Properties predicted by machine learning for materials that may not exist (not calculations).

CsRbTa3ZnO12 (P-1) was studied in ML-r²SCAN shifted to the HSE06 gap, where its direct absorption onset at α = 1 μm⁻¹ equals 3.1 eV.
Within ML-r²SCAN+U shifted to the HSE06 gap, Ba3MnGeO7 (I4mm) is found to have a direct absorption onset at α = 1 μm⁻¹ of 1.9 eV.
Within ML-r²SCAN+U shifted to the HSE06 gap, RbCa3Ni4IO12 (P1) is found to have a direct absorption onset at α = 1 μm⁻¹ of 2.3 eV.
Within ML-r²SCAN+rVV10 shifted to the HSE06 gap, CaMnSn2Se4 (P4/mmm) is found to have a direct absorption onset at α = 1 μm⁻¹ of 1.0 eV.
Tl2BeSnTe4 (I-42m) was studied in ML-r²SCAN shifted to the HSE06 gap with spin–orbit coupling, where its direct absorption onset at α = 1 μm⁻¹ equals 1.0 eV.
Sc11Ta3O24 (P1) was studied in ML-r²SCAN shifted to the HSE06 gap, where its direct absorption onset at α = 1 μm⁻¹ equals 5.5 eV.
Within ML-r²SCAN+U shifted to the HSE06 gap, CaMgMn2NiF13 (P-31c) is found to have a direct absorption onset at α = 1 μm⁻¹ of 4.1 eV.
CsMgAsBr6 (P312) was studied in ML-r²SCAN+rVV10 shifted to the HSE06 gap, where its direct absorption onset at α = 1 μm⁻¹ equals 4.0 eV.
Within ML-r²SCAN+rVV10 shifted to the HSE06 gap, CuLaTe2 (P-421m) is found to have a direct absorption onset at α = 1 μm⁻¹ of 1.8 eV.
Ag2SbO3 (Pnn2) was studied in ML-r²SCAN shifted to the HSE06 gap, where its direct absorption onset at α = 1 μm⁻¹ equals 1.9 eV.
Within ML-r²SCAN shifted to the HSE06 gap, CuTi(PSe4)2 (P21) is found to have a direct absorption onset at α = 1 μm⁻¹ of 0.9 eV.
Within ML-r²SCAN+rVV10 shifted to the HSE06 gap, CaSnSe2 (P21/m) is found to have a direct absorption onset at α = 1 μm⁻¹ of 1.0 eV.